Rough figures, taken from calculations and perturbed at random.

In the approximate PBE0 description of the B-C pair (B_Si–C_Si) in beta-Si3N4, the E(-1/-2) - E_VBM is 4.9 eV.
The n-type Schottky barrier that approximate r²SCAN with HSE06 band edges assigns to the F-terminated diamond(110)–HfGe2 interface (remark: this method failed its lab check) is about 0.22 eV.
The short answer is that the approximate HSE06 ΔEm ([0 0 1] direction) for interstitial Ca diffusion in rutile GeO2 (charge state +2) is about 0.5 eV.
With approximate HSE06, the E(+2/+1) - E_VBM for the Sc-Ti pair (Sc_Hf–Ti_Hf) in ordered Hf0.5Zr0.5O2 (Pc, atomically ordered alloy) (remark: the host may rearrange around Sc_Hf–Ti_Hf(+1); the host may rearrange around Sc_Hf–Ti_Hf(+2)) is 0.01 eV.
Within the approximate HSE06 approximation, the highest transition-state energy among solute hops for vacancy-assisted diffusion of substitutional Sn on Ga sites in β-Ga2O3 (charge state -2) (remark: r2SCAN's barrier changed by -0.33 eV from the smaller supercell to the larger, so it may not be converged in the cell's size) takes the value 2.7 eV.
The approximate r²SCAN value of the segregation energy from bulk Si0.75Ge0.25 for Sb_Ge or Sb_Si at the Si0.75Ge0.25/Si(001) interface (1.69 × 10¹⁴ atoms per square centimeter) (remark: the alloy is an ordered stand-in) is about 0.04 eV.
In the case of the Sn-vacancy pair (Sn_In–V_Ga) in Ga1 In1 O4 Zn1 (P2/m, atomically ordered alloy) (remark: the host may rearrange around v_Ga(0); v_Ga can rearrange into a lower defect), the association energy for neutral defects (positive means attraction) from approximate HSE06 is 1.58 eV.
If you need the metastable E(-1/-2) - E_VBM for the Zn-Cu pair (Zn_Al–Cu_i) in sapphire (Al2O3) (remark: the host may rearrange around Zn_Al–Cu_i(-2); Zn_Al–Cu_i can rearrange into a lower defect), approximate HSE06 gives 7.2 eV.
In this work, the barrier height for electrons going from SnS2 to CaI2 for CaI2/SnS2 bilayer at the approximate r²SCAN+rVV10 with HSE06 band edges level is about 2.56 eV.
Going by approximate r²SCAN, the shift in band alignment of In0.5Ga0.5P with respect to GaAs for Fe in place of Ga or In at the interface of In0.5Ga0.5P on GaAs(001) (1.56×10¹⁴ per cm²) should be about 0.03 eV.
Property: metastable E_CBM - E(+3/+2); system: the S-vacancy pair (S_O–V_O) in beta-Ga2O3; approximate HSE06 value: 4.47 eV.
As for Al substituting for Ge or Si at the interface between Si0.5Ge0.5 and the Ge(001) substrate (1.55 × 10¹⁴ atoms per square centimeter) (remark: the alloy is an ordered stand-in), the segregation energy from bulk Si0.5Ge0.5 with approximate r²SCAN comes out at about -0.21 eV.
Going by approximate PBE0, the metastable E(-1/-2) - E_VBM for the F-F pair (F_O–F_O) in wurtzite BeO (P63mc) should be 8.6 eV.
